Properties predicted by machine learning for real and hypothetical materials:

Q: What does ML-DFT-PBEsol give for Ge3Te4 in R3m, No. 160?
A: The energy of formation is 0.0 eV/atom.

Q: What does ML-r2SCAN+rVV10 give for ThBaK2Si2Te7 in P1, No. 1?
A: The energy of formation is -1.1 eV/atom.

Task: estimate the ML-DFT-r2SCAN result for Ru2Sn3Nb5ScZr in R-3, No. 148.
Answer: energy of formation -0.4 eV/atom

Q: What does ML-DFT-r2SCAN give for NbNa4O4 in I-42m, No. 121?
A: The energy of formation is -2.0 eV/atom.

Task: estimate the ML-r2SCAN+rVV10 result for Al2GeTe in R-3m, No. 166.
Answer: energy of formation -0.2 eV/atom

Task: estimate the ML-DFT-r2SCAN result for Ga7In14TaLa42 in R3m, No. 160.
Answer: energy of formation -0.4 eV/atom

Q: What does ML-r2SCAN+rVV10 give for K3OAt in Pm-3m, No. 221?
A: The energy of formation is -1.3 eV/atom.

Task: estimate the ML-r2SCAN+rVV10 result for Cd2Tl6I4Cl3F3 in C2/m, No. 12.
Answer: energy of formation -1.3 eV/atom

Task: estimate the ML-r2SCAN+rVV10 result for HgCdTe2 in P42/m.
Answer: energy of formation -0.2 eV/atom

Task: estimate the ML-DFT-r2SCAN result for In2Pr3Cu5O10 in P-1, No. 2.
Answer: energy of formation -2.0 eV/atom

Q: What does ML-DFT-r2SCAN give for Mg3Zn in Cmcm?
A: The energy of formation is 0.0 eV/atom.

Q: What does ML-DFT-r2SCAN give for InAsPN3O2 in P1, No. 1?
A: The energy of formation is -0.8 eV/atom.

Q: What does ML-r2SCAN+rVV10 give for Zr3Hf3Ba16SO27 in P-1, No. 2?
A: The energy of formation is -3.3 eV/atom.

Task: estimate the ML-SCAN result for In3Ca7O2 in Cmmm, No. 65.
Answer: energy of formation -1.4 eV/atom

Task: estimate the ML-DFT-r2SCAN result for K5YSe4 in I222, No. 23.
Answer: energy of formation -1.5 eV/atom

Task: estimate the ML-DFT-r2SCAN result for Rh2USi2 in I4/mmm, No. 139.
Answer: energy of formation -1.0 eV/atom